Estimates for ideal, clean interfaces

* V(110)/MoN(10−11) interface: surrogate r2SCAN+rVV10 (remark: this method has passed no lab check, and failed one on pairs that react) ideal work of separation (W_sep) 5.18 J/m²
* tetragonal NbP(103)/bcc Nb(111) stack: surrogate r2SCAN+rVV10 separation work 3.72 J/m²
* hexagonal ZrB2(11-20)/hexagonal Hf3Al3C5(0001) stack: surrogate r2SCAN+rVV10 separation work 3.16 J/m²
* rutile RuO2(101)/rhombohedral Bi4Se3(0001) stack: surrogate r2SCAN+rVV10 separation work 0.57 J/m²
* cubic YZn(111)/cubic ZnGa2O4(100) stack: surrogate r2SCAN+rVV10 (remark: this method failed a lab check: work of separation) separation work 3.32 J/m²
* Tl(0001)/WSi2(110) interface: surrogate r2SCAN+rVV10 (remark: this method has passed no lab check, and failed one on pairs that react) ideal work of separation (W_sep) 1.51 J/m²
* antifluorite Rh2P(100)/cubic SrHg(100) stack: surrogate r2SCAN+rVV10 separation work 3.24 J/m²
* Pm-3m FeNi3(100) on P42/mnm TaO2(100): surrogate r2SCAN+rVV10 separation work 2.31 J/m²
* R-3m KPrO2(10-14) on Ia-3 Lu2O3(100): surrogate r2SCAN+rVV10 separation work 1.16 J/m²
* fcc Pt(100)/C15 YRh2(111) stack: surrogate r2SCAN+rVV10 separation work 4.85 J/m²
* TiAl(101)/SnO2(110) interface: surrogate r2SCAN+rVV10 (remark: this method failed a lab check: a work of adhesion's change between two substrates) ideal work of separation (W_sep) 2.87 J/m²
* I4/mmm TaNi2(110) on P63/mmc Co(0001): surrogate r2SCAN+rVV10 separation work 4.58 J/m²